Rough figures, taken from calculations and perturbed at random

{"compound": "ferroelectric orthorhombic hafnium(IV) oxide", "system": "Ta–Si complex (TaHf–SiHf)", "method": "approximate HSE06", "remark": "some electrons of Si_Hf–Ta_Hf(-4) may be the host's own; some electrons of Si_Hf–Ta_Hf(-6) may be the host's own; Si_Hf–Ta_Hf(-6) may not be converged; the host may rearrange around Si_Hf–Ta_Hf(-6); the host may rearrange around Si_Hf–Ta_Hf(-4)", "(4−/6−) defect level above the top of the valence band [eV]": 5.33}
{"compound": "bixbyite diindium trioxide", "system": "Ga substitutional on In (GaIn)", "method": "approximate HSE06", "(+/0) defect level above the top of the valence band [eV]": 0.2}